Learned estimates of DFT results for known or invented materials.

Calculations on BClF2 (P21/m) with ML-r2SCAN+rVV10 yield a bulk modulus of 10.3 GPa.

With ML-r²SCAN, we obtain for Ti8Al6ZnYN16 (Pmm2) a bulk modulus of 243 GPa.